A fitted model's guesses for materials that may not exist (not first-principles results):

O vacancy diffusion in Ra6Sn3PtO3 in P-42_1m, no. 113 (path: the easiest) was studied in ML-r2SCAN+rVV10 on a learned potential's paths, where its diffusion barrier equals 1.6 eV.

Within ML-r2SCAN+rVV10 with HSE06 band edges, the La2Pd2O5 (110)/Bi2GeO5 (100) heterojunction is found to have a valence band offset of La2Pd2O5 with respect to Bi2GeO5 of 1.4 eV.

Co3Si2 glass (2.171 g/cm3) was studied in ML-r2SCAN+rVV10 (remark: a learned potential made the glass), where its energy of formation from the elements equals -0.1 eV per atom.

SrTi2O5 in P4mm was studied in ML-r2SCAN+rVV10, where its estimated E_gap equals 2.5 eV.

Within ML-r²SCAN, the (10-11) surface plane of MoSn2N4 in P6_3/mmc, no. 194 is found to have a VBM depth below vacuum of 4.8 eV.

Within ML-r2SCAN+rVV10, LiAlF4 in P4/mbm, no. 127 is found to have an estimated E_gap of 7.7 eV.

Within ML-DD-RSH-CAM, S on Os's site in Os3As2S4 in P21 (remark: further charges may be stable) is found to have a trap level Et − Ev (0/−1) of 1.0 eV.

Within ML-r²SCAN, CrVGaC in P6_3mc, no. 186 is found to have an estimated E_gap of 0.0 eV.

Within ML-r2SCAN+U, MgCrO2 in Pmmn, no. 59 is found to have a heat of formation of -2.4 eV per atom.

MgHf3C4 in Pm-3m was studied in ML-r²SCAN, where its bulk resistivity at room temperature equals 12 μΩ cm.

Within ML-r2SCAN+rVV10, GaSbSe4 in P222, no. 16 is found to have an effective mass of holes of 1.3 m_e.

Within ML-r2SCAN+rVV10, monolayer WSe2 on Ti2CCl2 is found to have a work of separation without relaxation of 0.3 J m⁻².

Within ML-r2SCAN with HSE06 band edges, TaNi2Ga on AlGaAs2 (001) (remark: this method failed a lab check) is found to have a Schottky barrier height for electrons of 0.9 eV.

Within ML-r2SCAN+rVV10 with HSE06 band edges, YPt3 (111) on top of CuAlS2 (101) (remark: this method failed a lab check) is found to have a Schottky barrier height for electrons of 1.8 eV.

The (0001) surface plane of Rb3Na2Li4Ac3Sb6 in R-3m, no. 166 was studied in ML-r2SCAN+rVV10, where its surface formation energy equals 0.3 J m⁻².

Within ML-r²SCAN, the (010) surface plane of NO2F in Fdd2, no. 43 (from the bulk band edges) is found to have a VBM depth below vacuum of 9.2 eV.